Surrogate-model predictions

{"compound": "diamond cubic Si", "system": "complex formed by a Cl interstitial and Au at a substitutional site", "method": "ML-predicted DFT-HSE06", "remark": "shallow levels aren't counted", "transition level above valence band (+2/+1) [eV]": 0.01}
{"compound": "w-AlN", "system": "complex formed by a H interstitial and Mn substituting for Al", "method": "ML-predicted DFT-HSE06", "remark": "shallow levels aren't counted", "transition level above valence band (0/-2) [eV]": 4.08}